According to ML-r2SCAN+rVV10, MoTe2 monolayer on a Pb(100) electrode has a work of adhesion W_adh for rigid separation of 0.38 J m-2.
At the ML-RPBE level, Al4 Fe1 Sr1(100) surface (Pmma) shows an Ead of N using RPBE of -1.13 eV.